Rough figures, taken from calculations and perturbed at random

| formula | symmetry | system | method | remark | result |
|---|---|---|---|---|---|
| monoclinic HfO2 | P21/c | Ca on Hf's site next to Y on Hf's site | approximate hybrid DFT (HSE06) | - | pair binding energy ((Ca_Hf-Y_Hf)^3- from Ca_Hf^2- + Y_Hf^1-, positive means attraction) -0.25 eV |
| zinc-blende AsB | F-43m, #216 | S interstitial migration, net charge 0 | approximate hybrid DFT (HSE06) | - | migration barrier in all three dimensions 1.03 eV |
| 4H-CSi | - | N at the C position complexed with Ti at the Si position | approximate hybrid DFT (HSE06) | - | pair binding energy ((N_C-Ti_Si)^1+ from N_C^1+ + Ti_Si^0, positive means attraction) 0.59 eV |
| m-O2Zr | - | Ge at the Zr position complexed with interstitial F | approximate hybrid DFT (HSE06) | Ge_Zr–F_i can rearrange into a lower defect; F_i can rearrange into a lower defect | pair binding energy ((Ge_Zr-F_i)^1- from Ge_Zr^0 + F_i^1-, positive means attraction) 0.25 eV |
| InP | F-43m | Ga migration by the interstitial mechanism, zinc-blende, charge +3 | approximate DFT (r2SCAN) | - | migration barrier in all three dimensions 1.45 eV |
| hexagonal GaN | - | O at the N position complexed with a missing N atom | approximate hybrid DFT (HSE06) | - | pair binding energy ((O_N-V_N)^0 from O_N^1+ + V_N^1-, positive means attraction) 1.11 eV |
| alpha-quartz O2Si | - | Al at the Si position complexed with interstitial Cu | approximate hybrid DFT (HSE06) | the host may rearrange around Al_Si–Cu_i(-2) | (0/2−) level relative to the valence band maximum 7.29 eV |
| wurtzite BeO | P63mc, #186 | F at the O position complexed with a missing O atom | approximate hybrid DFT (HSE06) | - | pair binding energy ((F_O-V_O)^1- from F_O^1- + V_O^0, positive means attraction) 0.98 eV |
| α-quartz GeO2 | P3121, #152 | Hf at the Ge position complexed with a missing Ge atom | approximate hybrid DFT (HSE06) | - | (0/1−) level relative to the valence band maximum 2.89 eV |
| wurtzite AlN | P63mc, #186 | Be at the Al position complexed with Hf at the Al position | approximate hybrid DFT (HSE06) | - | (1+/0) level's depth below the conduction band minimum 5.45 eV |
| CaF2 | Fm-3m | C migration by the interstitial mechanism, fluorite-type, charge -2, unpaired electrons: 2 | approximate hybrid DFT (HSE06) | In r2SCAN a form with the displaced host atom further from the guest, or the host further rearranged, lies up to 0.3 eV below the lowest compact form | migration energy in the (1 1 1) plane 0.75 eV |